| compound | symmetry | theory | m*_DOS (electrons) [m0] |
|---|---|---|---|
| CsSb2Se6Th | P21/c, No. 14 | ML-r2SCAN+rVV10 | 1.34 |
| AsLa2N | P2/c, No. 13 | ML-r2SCAN+rVV10 | 0.70 |
| SiSe2O6 | C2/c | ML-DFT (r2SCAN) | 4.0 |
| SrMnS2 | Cmce | ML-DFT (r2SCAN) | 1.33 |
| lithium thallium titanium oxide LiTlTiO3 | C2/c, No. 15 | ML-DFT (r2SCAN) | 2.03 |
| PaNbRuO6 | P-62m | ML-r2SCAN+U | 6.9 |
| cesium lithium calcium fluoride Cs2LiCa3F12 | R-3m, No. 166 | ML-DFT (r2SCAN) | 7.9 |
| Ag2H12S10 | Cc, No. 9 | ML-r2SCAN+rVV10 | 4.8 |
| C24H20FeLa | I-42m, No. 121 | ML-r2SCAN+rVV10 | 7.8 |
| RbCo2RhCl8 | R-3 | ML-r2SCAN+U+rVV10 | 12.7 |
| B9H12N8 | P-1, No. 2 | ML-r2SCAN+rVV10 | 4.9 |
| AsH4MgBr3 | P63 | ML-r2SCAN+rVV10 | 0.85 |
| strontium copper palladium oxide Sr2CuPdO5 | Cmc21, No. 36 | ML-r2SCAN+U | 2.7 |
| cesium lanthanum tin sulfide Cs5LaSn4S8 | R-3m, No. 166 | ML-r2SCAN+rVV10 | 1.02 |
| C16H10HgN4I4 | C2, No. 5 | ML-r2SCAN+rVV10 | 5.1 |
| Fr3K3PbCl8 | R-3m | ML-r2SCAN+rVV10 | 1.02 |
| H20N2Na6O9Pt | P-1, No. 2 | ML-r2SCAN+rVV10 | 1.75 |
| In2S4Te | I4/m, No. 87 | ML-r2SCAN+rVV10 | 0.43 |
| C8H11Sr5O3 | P-1, No. 2 | ML-r2SCAN+rVV10 | 3.7 |
| Si7H9NO3 | P212121 | ML-r2SCAN+rVV10 | 3.2 |
| Ag3IO5 | Cmcm, No. 63 | ML-DFT (r2SCAN) | 0.41 |
| MgCaZnN2 | I4mm | ML-DFT (r2SCAN) | 0.88 |
| sodium ytterbium ruthenium sulfide NaYbRuS4 | Pnma, No. 62 | ML-DFT (r2SCAN) | 10.9 |
| strontium yttrium tungsten oxide Sr2YWO6 | P21/c, No. 14 | ML-r2SCAN+U | 1.18 |